Crystal, Symmetry, Case, Method, Vacuum work function [eV]
Sr3Co2Zn2(11-4) surface, No. 12, -, ML-r2SCAN meta-GGA, 2.73
RbAuBi2(010) surface, No. 63, -, ML-r2SCAN+rVV10, 2.61
Sc8Al(100) surface, No. 139, -, ML-r2SCAN meta-GGA, 3.18
Au3PtIr2, Pnma, (101) surface, ML-r2SCAN meta-GGA, 5.23